Surrogate-model predictions

{"formula": "crystalline InGaZnO4, with Ga and Zn ordered in rows", "case": "La on the Zn sublattice with Re substituting for In as its nearest neighbour", "xc": "estimated HSE06", "binding energy for E_F pinned at the conduction band's bottom [eV]": 0.22}
{"formula": "bixbyite In2O3", "case": "La_In-V_O pair", "xc": "surrogate HSE06", "binding energy (positive if they attract) (La_In(0) + v_O(+2) → La_In–v_O(+2)) [eV]": 0.1}
{"formula": "cubic Y2O3", "sg": "Ia-3", "case": "complex of As substituting for Y and W at a site normally held by Y at nearest-neighbour separation", "xc": "estimated HSE06", "binding energy (positive if they attract) (Fermi level at the conduction band's bottom) [eV]": 0.36}
{"formula": "wurtzite AlN", "sg": "P63mc", "case": "complex of an extra O atom between lattice sites and the Li_Al substitutional defect at nearest-neighbour separation", "xc": "ML-predicted HSE06", "association energy for Li_Al(-2) + O_i(0) → Li_Al–O_i(-2) [eV]": 0.84}
{"formula": "diamond", "case": "Ge on C's site next to interstitial Cr", "xc": "surrogate HSE06", "pair binding energy at total charge 0 [eV]": 0.86}
{"formula": "tungstenite (WS2)", "sg": "P63/mmc", "case": "Sb substituting for W adjacent to Ta at a site normally held by W", "xc": "ML-HSE06", "fixed-charge binding energy (q = -2) [eV]": -0.55}
{"formula": "wurtzite BeO", "sg": "P63mc", "case": "La atom occupying a Be site beside As on the O site", "xc": "ML-HSE06", "binding energy (positive if they attract) (between neutral defects) [eV]": 6.08}
{"formula": "anatase TiO2", "case": "Sn on Ti's site next to Ti on O's site", "xc": "ML-estimated HSE06", "binding energy (positive if they attract) (between neutral defects) [eV]": 0.42}
{"formula": "4H-SiC", "case": "nearest-neighbour pair of substitutional Mn on the C site and F at an interstitial site", "xc": "ML-predicted HSE06", "binding energy (positive if they attract) (Mn_C(+2) + F_i(-1) → Mn_C–F_i(+1)) [eV]": 1.95}
{"formula": "wurtzite ZnO", "case": "F at an O site beside C on the O site", "xc": "ML-predicted HSE06", "pair binding energy for a Fermi level at the conduction band's bottom [eV]": 0.63}
{"formula": "β-Ga2O3", "case": "interstitial Fe directly beside Cl substituting for O", "xc": "surrogate HSE06", "Fermi-level-dependent binding energy at the host's own trapped hole's level [eV]": -0.84}
{"formula": "diamond cubic Si", "sg": "Fd-3m", "case": "interstitial Fe next to interstitial vanadium (V, which isn't a vacancy)", "xc": "surrogate HSE06 hybrid DFT", "binding energy (positive if they attract) (Fe_i(0) + vanadium_i(+1) → Fe_i–vanadium_i(+1)) [eV]": 0.66}
{"formula": "litharge-type SnO", "case": "Fe_i interstitial beside C at an O site", "xc": "estimated HSE06", "complex binding energy, C_O(0) + Fe_i(+2) → C_O–Fe_i(+2) [eV]": 0.94}
{"formula": "zinc-blende GaAs", "case": "P_Ga-Re_Ga complex", "xc": "surrogate HSE06", "stabilization energy of the pair in P_Ga(+2) + Re_Ga(0) → P_Ga–Re_Ga(+2) [eV]": 0.19}
{"formula": "HfZrO4", "sg": "Pc", "case": "F in place of one O atom next to In in place of one Zr atom, an ordered alloy", "xc": "ML-predicted HSE06", "binding energy with pair and constituents neutral [eV]": 5.02}
{"formula": "bulk 2H-MoS2", "case": "complex of a Be_Mo substitution and substitutional Ta on the Mo sublattice", "xc": "estimated HSE06", "binding energy (positive if they attract) (Be_Mo(0) + Ta_Mo(-1) → Be_Mo–Ta_Mo(-1)) [eV]": 0.27}